# Machine-learning estimates for known or invented materials (not calculations)

monoclinic KBBF (KBe₂(BO₃)F₂) (space group C2) was studied in ML-r2SCAN shifted to the HSE06 gap, where its predicted onset above band gap equals 0.656 eV.

monoclinic GeMgO₈P₂ (space group C2/m) was studied in ML-r2SCAN shifted to the HSE06 gap, where its predicted onset above band gap equals 0.836 eV.

hexagonal AlGd₃S₇V (space group P6₃) was studied in ML-r2SCAN shifted to the HSE06 gap, where its predicted onset above band gap equals 0.096 eV.

C15H13Br2NiW3 (space group P-1) was studied in ML-r2SCAN+rVV10 shifted to the HSE06 gap, where its predicted onset above band gap equals 0.112 eV.